Estimates from a network trained on simulations for real and hypothetical materials (not simulated directly)

When HgRbTeTl (space group F-43m, cubic) is calculated with ML-r2SCAN+rVV10, the B_0 is 21 GPa.